ML-r2SCAN+rVV10 with HSE06 band edges gives Fm-3m TiN(100) on I41/amd YVO4(100) (remark: this method failed a lab check) an n-type Schottky barrier of 0.29 eV. ML-r2SCAN+rVV10 with HSE06 band edges predicts that P42/mnm IrO2(100) on R-3m SrNiF6(11-20) (remark: this method failed a lab check) has an n-type Schottky barrier of 0.51 eV. ML-r2SCAN+rVV10 with HSE06 band edges gives NiGe(001) on top of BaCu2Se2(001) (remark: this method failed a lab check) an n-type Schottky barrier of 1.09 eV. ML-r2SCAN+rVV10 with HSE06 band edges gives cubic La(100) on top of ZnO(11-20) (remark: this method failed a lab check) an n-type Schottky barrier of -0.04 eV.